* Ag$_2$Pt$_3$ in Cm, No. 8: ML-r²SCAN unscreened Drude plasma frequency ħω_p 4.9 eV